amorphous Zr37.4Al4.6O10.4N47.5 by ML-r²SCAN+rVV10 (remark: a learned potential made the glass) => E-modulus 158 GPa
amorphous boron calcium silicon oxide (B0.47Ca0.36Si0.17O1.405) by ML-r²SCAN+rVV10 (remark: a learned potential made the glass) => E-modulus 61 GPa
amorphous Ti54Ca46 oxide by ML-r²SCAN+rVV10 (remark: a learned potential made the glass) => E-modulus 92 GPa
amorphous (La0.94Al0.06)2O3 by ML-r²SCAN+rVV10 (remark: a learned potential made the glass) => E-modulus 78 GPa
amorphous Si-Hf-Ca-O (cation ratio Si:Hf:Ca = 85:8:7) by ML-r²SCAN+rVV10 (remark: a learned potential made the glass) => E-modulus 68 GPa
amorphous Pt32Nb30Al25La13 oxide by ML-r²SCAN+rVV10 (remark: a learned potential made the glass) => E-modulus 84 GPa
amorphous Ti34Sb37Se29 by ML-r²SCAN+rVV10 (remark: a learned potential made the glass) => E-modulus 49 GPa
amorphous silicon aluminum strontium oxide (Si0.68Al0.25Sr0.07O1.805) by ML-r²SCAN+rVV10 (remark: a learned potential made the glass) => E-modulus 72 GPa